According to ML-r2SCAN, glassy Bi0.62B0.22Mg0.08Al0.08O0.42N0.69 (remark: a learned potential made the glass) has a static dielectric constant of 22.7.
According to ML-r2SCAN, a (310) slab of Ga3TiSi2 (Cmc2_1, orthorhombic) has a work function of 4.31 eV.
According to ML-r2SCAN, Lu3Ba4O10 (I4/mmm, tetragonal) has a shear modulus of 52 GPa.
According to ML-r2SCAN, a neutral O monovacancy in TiAlNaO4 (P4_122, tetragonal) (O-rich chemical potentials) has a formation energy of 6.24 eV.
According to ML-RPBE, a (100) slab of cobalt diarsenide (CoAs2) (Pa-3, cubic) has an adsorption energy of CH3 by RPBE of 0.85 eV.
According to ML-r2SCAN, Ba3Rh on a-ZrO2 (remark: a learned potential made the glass) has a unrelaxed work of separation of 2.61 J/m².
At the ML-r²SCAN+rVV10 level, TiN(100) (Fm-3m) deposited on SrCuAs(10-12) (P6_3/mmc) (remark: this method failed a lab check) shows a work of separation of 1.00 J/m².
According to ML-r2SCAN, a (100) slab of Nb9Si5W6 (P4_2/mcm, tetragonal) has an adsorption energy of NH3 by r2SCAN of -1.33 eV.
At the ML model of the study of adsorption in HSE06+D4 (starting from r²SCAN's structures) level, a (132) slab of UYbPo4 (Imm2, orthorhombic) shows an adsorption energy of OH by HSE06+D4 of -0.83 eV.
According to ML-r²SCAN+rVV10, Be2In3Si2BAs8 (I-4) has a shear modulus of 47.9 GPa.
According to ML-HSE06, glassy SiO2–Al2O3–La2O3 (88.9 mol% SiO2, 6.7 mol% Al2O3, 4.4 mol% La2O3) (remark: a learned potential made the glass) has an estimated gap with tail states of 5.85 eV.
According to ML-r2SCAN, a neutral Sb monovacancy in Mn4SbAl (P-1, triclinic) (Sb-rich chemical potentials) has a formation energy of 1.99 eV.
At the ML-r²SCAN+D3 level, glassy Ge28Te24Se48 (at.%) (remark: a learned potential made the glass) shows an estimated gap without tail states of 1.36 eV.
At the ML-r2SCAN level, TiSr2Si3GeO12 (P2_13, cubic) shows an electron effective mass of 13.6 m_e.
According to ML-HSE06 + spin-orbit coupling, the interface of Ge0.65625Si0.34375 with Sn0.0625Si0.9375, strained to Ge0.9Sn0.1 (001) (remark: this method failed a lab check) has an electron barrier from the first layer into the second of -0.42 eV.
At the ML model of a learned potential level, glassy SiO2–La2O3–MgO (67.9 mol% SiO2, 25.8 mol% La2O3, 6.3 mol% MgO) shows a density of 4.20 g/cm³.
According to ML-r2SCAN, NiZn8Y2Se (P3m1, trigonal) has a shear modulus of 36.0 GPa.
According to ML-r2SCAN, an Y2Au/BeTe(110) stack has an interface energy of -0.95 J/m².
According to ML-HSE06, a (100) slab of InSe2 (P2_1/c, monoclinic) (from the bulk band edges) has an ionization potential of 5.95 eV.
At the ML-r²SCAN+rVV10 with HSE06 band edges level, the YGe(001) (Cmcm)/CuAlS2(101) (I-42d) interface, coincidence cell 2 (remark: this method failed a lab check) shows an electron barrier of 1.33 eV.
According to ML-r²SCAN+rVV10 with HSE06 band edges, HfO2(101) (P4_2/nmc)/Ge(111) (Fd-3m) has a valence offset (film less substrate) of -4.18 eV.
According to ML-r²SCAN+rVV10, F-43m CdTe(100) on Cm InGa3N4(010) [wurtzite (11-20)], fit 2 (remark: this method failed a lab check) has a work of separation of 0.83 J/m².
According to ML-r2SCAN, TlBeBiS3 (Cmcm) has an electron effective mass of 0.40 m_e.
According to ML-PBEsol, HfTa2B6 (Cmmm, orthorhombic) has a resistivity at 300 K of 8.7 μΩ cm.